Machine-learning estimates for known or invented materials.

ML-r2SCAN+U gives Fe₂V₃Mn(PO₄)₆ (No. 1) an energy offset ΔE to the next same-spin valence band of 0.180 eV.

ML-DFT-r2SCAN predicts that TiAs(PO₄)₃ (No. 161) has a maximum squared thickness-shear coupling factor of 0.7 %.

ML-r2SCAN+rVV10 gives RbDySe₂ (No. 166) (at 300 K) a median group velocity of heat-carrying phonons of 1.72 km/s.

ML-DFT-r2SCAN gives a neutral vacant O site (Va_O) in CuGeO₃ (No. 148) (O-rich) a net moment change of 0.00 Bohr magnetons.